Task: estimate the ML-r2SCAN result for Bi13C2 (R-3m).
Answer: bulk resistivity at room temperature 101 μΩ-cm

Task: estimate the ML-PBEsol result for tin carbide (SnC) (P-1).
Answer: bulk resistivity at room temperature 11.3 μΩ-cm